Machine-learning estimates, not calculations

[estimated HSE06 hybrid DFT] monoclinic hafnia (space group #14), Nb substituting for Hf next to Ta substituting for Hf (remark: shallow levels aren't counted): E(+/0) - E_VBM = 4.25 eV